Estimates, from a fitted model

For each compound: ML-estimated energy gap [eV]; ML-estimated static dielectric constant; ML-estimated Debye temperature Θ_D [K]; ML-estimated thermal conductivity [W/(m K)]
SrCe₂ZnS₅ (space group I4/mcm, #140), 2.30 18.7 291 1.03
Rb₂Li₂TiS₄ (space group P4₂/mcm, #132), 3.02 7.7 235 1.29
B3GeTl3Se8, 1.79 14.3 155 0.63
Cs₂PdSe₁₀, 1.43 10.2 143 0.71
HfTe₀.₃S₁.₇, 1.10 27.7 218 3.50
Cu2CdGe0.08Sn0.92S4, 1.43 11.0 272 3.00
Cd5Sb2S2I4Br8, 2.57 22.1 138 0.394
Ni₀.₂₅Mg₀.₇₅Li₂O₂, 3.93 9.9 775 5.4
Ge₀.₉₉₅In₀.₀₀₅Se₂, 2.36 9.2 180 2.61
CsYbCdS3, 2.74 11.0 187 1.31
K1.96Cu0.04ZnTe2, 2.69 8.2 164 0.98
Cs₃Sb₁.₃₅Bi₀.₆₅Br₉, 2.40 13.5 127 0.258
LiFe₂BO₅, 2.17 15.0 573 7.1
LiTl₃TiS₄ (space group P4̄3m, #215), 1.96 17.6 160 0.61
Ba₂AlSbSe₅, 2.07 19.4 198 0.54
Rb4Cu9(SbSe3)4, 1.34 13.6 179 0.53